Q: What does ML-r²SCAN+rVV10 and HSE06 give for tetragonal C8H8Cl2CoN4 (I4122)?
A: The highest longitudinal piezoelectric charge constant d is 0 pC/N.

Task: estimate the ML-DFT (r2SCAN) result for monoclinic V3AsO9 (Cc).
Answer: highest longitudinal piezoelectric charge constant d 14 pC/N

Task: estimate the ML-DFT (r2SCAN) result for SrAg2ZrTe2O2 (C2).
Answer: highest longitudinal piezoelectric charge constant d 13 pC/N

Q: What does ML-r²SCAN and HSE06 give for orthorhombic Gd5Y3O12 (I212121)?
A: The highest longitudinal piezoelectric charge constant d is 0 pC/N.